Estimates for ideal, clean interfaces

According to ML-estimated r2SCAN+rVV10, Tl (0001) in contact with RuB$_{2}$ (110) (ruthenium diboride structure) (remark: this method has passed no lab check, and failed one on pairs that react) has an ideal work of separation of 1.54 J m⁻².
According to ML-estimated r2SCAN+rVV10, the V$_{3}$B$_{2}$ (100)/K$_{2}$PtS$_{2}$ (011) interface (remark: this method failed a lab check: work of separation) has an ideal work of separation of 1.33 J m⁻².
According to ML-estimated r2SCAN+rVV10, Ti (0001) in contact with Ni$_{2}$B (112) (CuAl2 structure) (remark: this method has passed no lab check, and failed one on pairs that react) has an ideal work of separation of 5.24 J m⁻².
According to ML-estimated r2SCAN+rVV10, the ZrRu (110)/Pt$_{3}$Te$_{4}$ (0001) interface has an ideal work of separation of 2.14 J m⁻².
At the ML-estimated r2SCAN+rVV10 level, the W$_{2}$C (010)/YAlO$_{3}$ (001) interface (remark: this method failed a lab check: work of separation) shows an ideal work of separation of 2.5 J m⁻².
According to ML-estimated r2SCAN+rVV10, the ThRh$_{3}$ (100)/Li$_{2}$O (111) interface (remark: this method failed a lab check: work of separation) has an ideal work of separation of 1.1 J m⁻².
At the ML-estimated r2SCAN+rVV10 level, Nb (110) in contact with CoSi$_{2}$ (111) (fluorite structure) (remark: this method has passed no lab check, and failed one on pairs that react) shows an ideal work of separation of 4.07 J m⁻².
At the ML-estimated r2SCAN+rVV10 level, the Cu$_{2}$O (111)/AlN (0001)A interface shows an ideal work of separation of 2.87 J m⁻².
At the ML-estimated r2SCAN+rVV10 level, the Nb$_{3}$Ge (100)/tetragonal MoO$_{2}$ (100) interface shows an ideal work of separation of 2.63 J m⁻².
According to ML-estimated r2SCAN+rVV10, Pm-3m ScPt3(111) on Pm-3m NbIr3(110) has an ideal work of separation of 4.35 J m⁻².
According to ML-estimated r2SCAN+rVV10, P63/mmc Ti3Al(10-10) on Cmcm MgTi2O5(001) (remark: this method failed a lab check: work of separation) has an ideal work of separation of 3.37 J m⁻².
At the ML-estimated r2SCAN+rVV10 level, the CoPt (001)/VB (010) interface shows an ideal work of separation of 5.76 J m⁻².